formula  symmetry  theory  remark  predicted bandgap energy [eV]
Li₃In₃RuO₈  Pccn, No. 56  ML-r²SCAN  -  0.59
Ti₁₁Ge₁₃O₅₄  P1̄, No. 2  ML-r2SCAN+U  -  2.21
BaNiSi₂  Pmmn, No. 59  ML-r²SCAN  -  0.00
BaY₄S₅  C2/m, No. 12  ML-r2SCAN+rVV10  -  0.00
RbLiMnI₄  I4̄, No. 82  ML-r2SCAN+U+rVV10  -  3.67
PtV₆O₁₅  P1̄, No. 2  ML-r2SCAN+U  -  0.29
Cs₄Al₂S₅  P1̄, No. 2  ML-r2SCAN+rVV10  -  3.58
K₄Na₆SnP₄  Imm2, No. 44  ML-optB86b-vdW  -  0.55
Na₂SrPa₂O₇  I4/mmm, No. 139  ML-r²SCAN  -  3.52
NbWCo₂  P3̄, No. 147  ML-r²SCAN  -  0.00
Pt₅Au₂  P4₁2₁2, No. 92  ML-r²SCAN  -  0.00
Ba8O5S2  I4/mmm  ML-SCAN  -  0.00
CaY₂Zr₆C₄O₈  P3̄m1, No. 164  ML-r²SCAN  -  0.28
IrZnIn4  P4/mmm  ML-r²SCAN  -  0.00
Li3NdNb3Ga3N10  Im-3  ML-r²SCAN  4f levels left out  1.78
Mo₂AlB  P6̄m2, No. 187  ML-r²SCAN  -  0.00
Ba₂OI  P6₃/mmc, No. 194  ML-r2SCAN+rVV10  -  0.00
Ca2MnCl6  Pnnm  ML-r2SCAN+U+rVV10  -  4.75
BaSb2Sc2Si2S  P4/mmm  ML-r²SCAN  -  0.00
Sc₃RuCu₂  Cmmm, No. 65  ML-r²SCAN  -  0.00
BaIr₃Zn₂  P6/mmm, No. 191  ML-r²SCAN  -  0.00
LiCuMgSe₂  P3m1, No. 156  ML-r²SCAN  -  1.35
CaLaIr₂Ge₄  P4/mmm, No. 123  ML-r²SCAN  -  0.00
Ca₂GaN  Pnma, No. 62  ML-r²SCAN  -  0.00
Li₃AlSeO₅  Pna2₁, No. 33  ML-r2SCAN+U  -  4.82
Pa₂MnC₂  I4/mmm, No. 139  ML-r²SCAN  -  0.00
La₆CoPb₂  Fm3̄m, No. 225  ML-r²SCAN  -  0.00
Y₂Mg₃Ni₂  Cmmm, No. 65  ML-r²SCAN  -  0.00
Th₃Sb  P2₁/m, No. 11  ML-r²SCAN  -  0.00
Sr₂Ga₇Cu  P4̄m2, No. 115  ML-r²SCAN  -  0.00
NiZnGa₄  I4/mcm, No. 140  ML-r²SCAN  -  0.00
Sr2LaMg2P4  R3m  ML-r2SCAN+rVV10  -  0.00